ML-GW (G₀W₀@r2SCAN) gives scheelite-type ZnSrF4 a predicted band gap E_g of 9.93 eV.